# Learned estimates of DFT results (not calculations)

| Crystal | Space group | Functional | Result |
|---|---|---|---|
| IrSn2 on ZnSe(001) | - | ML-r2SCAN | interface energy 0.96 J/m² |
| Mo₇Fe | P4/mmm | ML-r2SCAN | predicted band gap 0.00 eV |